Values estimated by a neural network (not simulated directly).

Within ML-r²SCAN, amorphous Si56Mg24Ti20 oxynitride with 23% N (remark: a learned potential made the glass) is found to have an estimated bandgap with tail states of 2.25 eV.
melt-quenched amorphous Ge$_{0.23}$Si$_{0.05}$Se$_{0.72}$ was studied in ML-HSE06 (remark: a learned potential made the glass), where its estimated band gap excluding tail states equals 2.41 eV.
melt-quenched amorphous Si$_{0.1}$Sb$_{0.06}$Se$_{0.84}$ was studied in ML-r2SCAN+D3 (remark: a learned potential made the glass), where its estimated band gap excluding tail states equals 1.59 eV.
Within ML-r²SCAN, melt-quenched amorphous Si$_{0.91}$Sc$_{0.09}$O$_{1.96}$ (remark: a learned potential made the glass) is found to have an estimated bandgap with tail states of 4.87 eV.